In place of calculations or measurements, all entries below give a machine-learned model's estimate of what the named method would yield. Some random noise has been added.

According to ML-hybrid DFT (HSE06), the trap binding energy (last interstitial only, all species neutral, positive if trapped) for the copper interstitial trapped by a dopant-vacancy complex of composition B4V in Ge equals 2.42 eV.
The value we adopt for the ML-hybrid DFT (HSE06) total binding energy (energy released on assembling the neutral cluster from isolated neutral defects) of a monovacancy with two Ga and one Se substituted in its first shell in elemental silicon (Si) is 5.3 eV.
Within ML-hybrid DFT (HSE06), the binding energy (positive if they attract) (between neutral defects) for a complex of substitutional Se and substitutional S in diamond-cubic germanium comes to 1.9 eV.
With the ML-hybrid DFT (HSE06) functional, the capture energy (drop in energy on adding one neutral interstitial to the neutral cluster) for an interstitial oxygen atom added to the dopant-decorated vacancy Te2V in silicon-I works out to about 2.3 eV.
For O on Si's site next to interstitial Cr in zinc-blende SiGe (F-43m, an ordered alloy), ML-hybrid DFT (HSE06) gives the binding energy (positive if they attract) (between neutral defects) as 2.2 eV.
At the ML-hybrid DFT (HSE06) level, the cumulative binding energy for the As3NV cluster in diamond cubic Si (Fd-3m) (remark: all defects neutral) is 7.8 eV.
If ML-hybrid DFT (HSE06) is used for the bismuth-strontium pair (Bi_Si–Sr_Ge) in zinc-blende Si0.5Ge0.5 (ordered alloy), the resulting binding energy of the complex for neutral defects (energy released on pairing) is 1.93 eV.
Checked the ML-hybrid DFT (HSE06) binding energy (positive if they attract) (between neutral defects) for Zr on Si's site next to interstitial O in diamond cubic Si (Fd-3m) and got 1.2 eV.
What does ML-hybrid DFT (HSE06) give for the trapping energy (energy released when the neutral cluster binds one more neutral interstitial) of Ge containing a single niobium interstitial attached to a complex of one vacancy and one Al on adjoining lattice sites? 2.16 eV.
The value we adopt for the ML-hybrid DFT (HSE06) binding energy of the added interstitial of silicon containing sulfur at an interstitial site attached to a dopant-vacancy complex of composition P4V (remark: all defects neutral) is 1.4 eV.
Estimated binding energy Eb for neutral defects (energy cost of separating the pair) for a pair made of phosphorus at a substitutional site and aluminum at an interstitial site in diamond-cubic germanium (#227) (ML-hybrid DFT (HSE06)): 0.8 eV.
The ML-hybrid DFT (HSE06) data give the capture energy (drop in energy on adding one neutral interstitial to the neutral cluster) for diamond cubic silicon (#227) containing the silver interstitial attached to the Al4V complex as 2.1 eV.
Going by ML-hybrid DFT (HSE06), the incremental interstitial binding energy for the complex formed when interstitial copper joins a single Al4V defect in silicon-I (remark: all defects neutral) should be 1.8 eV.
The ML-hybrid DFT (HSE06) data give the incremental interstitial binding energy for the InV cluster in Si after capturing one hafnium atom in an interstitial position (remark: all defects neutral) as 2.5 eV.
The short answer is that the ML-hybrid DFT (HSE06) association energy for neutral pair from neutral constituents (positive means attraction) for the Ca–Al complex (CaSi–AlSi) in Si (silicon) is 1.3 eV.
For a nearest-neighbor Ag_Si–Sc_Si pair in zinc-blende Si0.5Ge0.5 (#216, alloy with ordered site occupancy), we find the ML-hybrid DFT (HSE06) E_bind (neutral pair from neutral constituents, isolated defects minus complex) to be about 0.51 eV.
